Crystal  Symmetry  Case  Theory  Remark  Result
Co₄₇Fe₄₀P₁₃ glass  -  -  ML-r2SCAN  a learned potential made the glass; the modulus is about 15% above a fully relaxed glass's  elastic modulus 156 GPa
monoclinic Mg1 Te3 Zn2  Cc, No. 9  -  ML-r2SCAN+rVV10  without LO-TO splitting  highest optical phonon frequency at Γ 261 cm^-1
amorphous HfO₂-ZrO₂-Y₂O₃-Al₂O₃ (molar ratio 71.6:14.8:6.8:6.8)  -  -  ML-r2SCAN+rVV10  a learned potential made the glass  elastic modulus 145 GPa
cubic Cs2 Li1 O4 P1  F-43m, No. 216  (211) slab  ML-r2SCAN  -  IP 3.92 eV
SrAg2In2  P21/m  -  ML-r2SCAN  -  predicted band gap 0.00 eV
monoclinic Cu2 S1 Te2 Zr1  C2/m, No. 12  (100) slab  an ML model of the study of adsorption in HSE06+D4 (starting from r2SCAN's structures)  -  S* adsorption energy ΔE_ads (hybrid DFT, HSE06+D4) 0.48 eV
monoclinic Ga2 P4 Si1 Sr1  Cm, No. 8  -  ML-r2SCAN  -  r2SCAN-calculated ε_inf 9.7
CuZrF6·4H2O  P21/c  -  ML-r2SCAN+rVV10  -  predicted band gap 1.76 eV
trigonal H7 N3 Ni2  P-3m1, No. 164  -  ML-r2SCAN  -  bulk modulus B 26.3 GPa
AlB2-type YSi₂(10-11)/In₄Te₃(010) stack  -  -  ML-r2SCAN+rVV10  this method failed a lab check  separation work 0.43 J m⁻²
P63mc CdS(10-10) on R3m MoS2(0001)  -  -  ML-r2SCAN+rVV10 with HSE06 band edges  -  VBM of CdS relative to MoS₂ -0.66 eV
monolayer α-In2Se3 (tetrahedral In down) on TiC(100)  -  -  ML-r2SCAN+rVV10 with HSE06 band edges  this method failed a lab check  Schottky barrier height for electrons 0.55 eV
monoclinic Ca4 Mn4 O11  P2₁, No. 4  -  ML-r2SCAN+U+rVV10  -  average electron effective mass 3.0 m₀
orthorhombic Ga3 La5 P1 Pt1  Imm2, No. 44  -  ML-r2SCAN  -  shear modulus of elasticity 23.4 GPa
TiMg/a-SiO₂ gate stack  -  -  ML-r2SCAN  a learned potential made the glass; this method failed a lab check  eWF 3.39 eV
monoclinic Ba1 Mg1 Se6 Sn2  P2₁/c, No. 14  -  ML-HSEsol  -  predicted band gap 1.88 eV
amorphous SiO₂/HfO₂ with a mixed-oxide dipole layer (50% Ta, 50% Sc)  -  -  ML-r2SCAN  a learned potential made the glass; this method failed a lab check; the HfO2 is largely crystalline  shift in threshold voltage -0.095 V
cubic Cu63 Re1  Fm-3m, No. 225  -  ML-r2SCAN  -  bulk modulus B 166 GPa
AgGa3As2Te2  F-43m  -  ML-r2SCAN+rVV10  without LO-TO splitting  highest optical phonon frequency at Γ 249 cm^-1
Hf₄₀Ca₃₈Mg₂₂ glass  -  -  ML-r2SCAN  a learned potential made the glass  formation energy per atom 0.23 eV per atom
amorphous Si80Sr15In5 oxide  -  -  ML-r2SCAN+rVV10  a learned potential made the glass  elastic modulus 63 GPa
orthorhombic F2 I1 Pr1  Pnma, No. 62  -  ML-r2SCAN+rVV10  -  shear modulus of elasticity 26.0 GPa
amorphous Se₇₁Te₂₉  -  -  ML-r2SCAN+D3  a learned potential made the glass  predicted bandgap without tail states 1.15 eV
rhombohedral Bi3 Cu4 O7  R-3, No. 148  -  ML-r2SCANh  -  predicted band gap 1.64 eV
hexagonal Ni3 Sc1 Zn2  P6/mmm, No. 191  (20-23) slab  ML-r2SCAN  -  surface energy 1.82 J m⁻²
amorphous TiO₂-Nb₂O₅ (molar ratio 71:29)  -  -  ML-r2SCAN  a learned potential made the glass  dielectric constant κ (static) 28.4
cubic F6 K2 La1 Rb1  Fm-3m, No. 225  -  ML-HSE06  -  predicted band gap 7.93 eV
Tl2AlS2BrCl4  P-1  (010) surface, from the bulk band edges  ML-HSE06  -  IP 6.89 eV
monoclinic Al1 Nb1 O4  C2/m, No. 12  -  ML-r2SCAN  -  low-frequency dielectric constant 12.9
triclinic Br3 Cl3 Gd2 H3 K3  P1, No. 1  -  ML-r2SCAN+rVV10  -  m_h 7.0 m₀
monoclinic Ag2 Cu2 Te4 Zr1  C2/m, No. 12  (001) slab  ML-RPBE  -  energy of adsorption of CO (GGA-RPBE) -0.38 eV
amorphous SiO₂-Y₂O₃ (molar ratio 93:7)  -  -  ML-r2SCAN  a learned potential made the glass  predicted bandgap with tail states 4.94 eV